Estimated by a model fitted to DFT

With estimated r2SCAN+rVV10, we obtain for AgMg (110) deposited on MgF2 (110) (rutile structure) (remark: this method failed a lab check: a work of adhesion's change between two substrates) an ideal work of separation of 0.61 J m-2.

With estimated r2SCAN+rVV10, we obtain for Fddd TiSi2(001) on P-421m BaS3(100) (remark: this method failed a lab check: work of separation) an ideal work of separation of 1.77 J m-2.